Machine-learning estimates, not calculations

compound	method	remark	interfacial work of separation [J/m2]
PtAl(110) (P2_13) deposited on NbN(10-10) (P-6m2)	ML-estimated r²SCAN+rVV10	-	2
TiB2(0001) (P6/mmm) deposited on BaS3(100) (P-42_1m)	ML-estimated r²SCAN+rVV10	this method failed a lab check: work of separation	4.5
Ru2Si(010) (Pnma) deposited on TmAu(100) (Pm-3m)	ML-estimated r²SCAN+rVV10	-	3.7
Ir(110) (Fm-3m) deposited on Si3N4(10-10) (P31c)	ML-estimated r²SCAN+rVV10	this method failed a lab check: work of separation	2.9
HfO2(100) (P4_2/nmc) deposited on B6O(01-12) (R-3m)	ML-estimated r²SCAN+rVV10	-	2.7
Pt3Ge2(100) (Pnma) deposited on Cu2ZnGeSe4(101) (I-42m)	ML-estimated r²SCAN+rVV10	this method failed a lab check: work of separation	1.8
Mo2C(010) (Pbcn) deposited on HfB2(0001) (P6/mmm)	ML-estimated r²SCAN+rVV10	-	5.2
Ru7B3(10-10) (P6_3mc) deposited on TaSb2(10-1) (C2/m)	ML-estimated r²SCAN+rVV10	-	2.7
Ga(010)/Li2CO3(001)	ML-estimated r²SCAN+rVV10	this method failed a lab check: a work of adhesion's change between two substrates	0.3
NbAs(103) (I4_1md) deposited on CrB4(100) (Pnnm)	ML-estimated r²SCAN+rVV10	-	3.3
MoP(0001) (P-6m2) deposited on LaRh(010) (Cmcm)	ML-estimated r²SCAN+rVV10	-	2.8
Cu3Sn(001) (Pmmn) deposited on RuAl(111) (Pm-3m)	ML-estimated r²SCAN+rVV10	-	3.9
MgPdF6(01-12) (R-3) deposited on InBO3(10-11) (R-3c)	ML-estimated r²SCAN+rVV10	-	0.8
Ir(111)/ThO2(110)	ML-estimated r²SCAN+rVV10	this method failed a lab check: a work of adhesion's change between two substrates	1.4
Fd-3m Gd2Sn2O7(110) on P21/c As2Se3(010)	ML-estimated r²SCAN+rVV10	-	0.3
Pd(100) (Fm-3m) deposited on ZnSe(111)A (F-43m)	ML-estimated r²SCAN+rVV10	this method failed a lab check: work of separation	1.5